{"compound": "Ti5IrAlMgO", "space_group": "#31", "method": "ML-r²SCAN", "lead of parallel spins over the best other order [meV per magnetic atom]": -1}
{"compound": "orthorhombic LuMnO3", "method": "ML-r²SCAN", "lead of parallel spins over the best other order [meV per magnetic atom]": -2}
{"compound": "FeNb2Te6", "space_group": "P-1", "method": "ML-r2SCAN+rVV10", "lead of parallel spins over the best other order [meV per magnetic atom]": -26}
{"compound": "Mg12Ba2Zn4Ni3O21", "space_group": "P-3m1", "method": "ML-r2SCAN+U", "lead of parallel spins over the best other order [meV per magnetic atom]": -26}
{"compound": "Ru3RhSi", "space_group": "#198", "method": "ML-r²SCAN", "lead of parallel spins over the best other order [meV per magnetic atom]": 4}
{"compound": "Sc2MoNi9", "space_group": "#123", "method": "ML-r²SCAN", "lead of parallel spins over the best other order [meV per magnetic atom]": 0}
{"compound": "VZr", "space_group": "#123", "method": "ML-r²SCAN", "lead of parallel spins over the best other order [meV per magnetic atom]": -160}
{"compound": "La2Ni4Se3S3", "space_group": "#166", "method": "ML-r²SCAN", "lead of parallel spins over the best other order [meV per magnetic atom]": -8}
{"compound": "GdBi6InSn4Te15", "space_group": "#143", "method": "ML-r2SCAN+rVV10", "lead of parallel spins over the best other order [meV per magnetic atom]": 1}
{"compound": "Ni2CoUO6", "space_group": "C2", "method": "ML-r2SCAN+U", "lead of parallel spins over the best other order [meV per magnetic atom]": -10}
{"compound": "Cr2UO6", "space_group": "#162", "method": "ML-r²SCAN", "lead of parallel spins over the best other order [meV per magnetic atom]": -23}
{"compound": "VRhNi6", "space_group": "#25", "method": "ML-r²SCAN", "lead of parallel spins over the best other order [meV per magnetic atom]": 7}
{"compound": "ZrFe3Si8B48", "space_group": "#6", "method": "ML-r²SCAN", "lead of parallel spins over the best other order [meV per magnetic atom]": -9}
{"compound": "Co3ZrNi2", "space_group": "P21/m", "method": "ML-r²SCAN", "lead of parallel spins over the best other order [meV per magnetic atom]": 19}
{"compound": "Fe9Te8", "space_group": "#99", "method": "ML-r²SCAN", "lead of parallel spins over the best other order [meV per magnetic atom]": -75}
{"compound": "Mg4NiSe5", "space_group": "#29", "method": "ML-r2SCAN+U", "lead of parallel spins over the best other order [meV per magnetic atom]": -10}